Neural-network predictions:

ML-r²SCAN gives the YPO4(100) surface [I41/amd] an ionisation energy of 7.56 eV.
ML-r2SCAN and r2SCAN+rVV10 predicts that ZrZnK2Se4 [Cc] has an optical permittivity ε_opt of 5.00.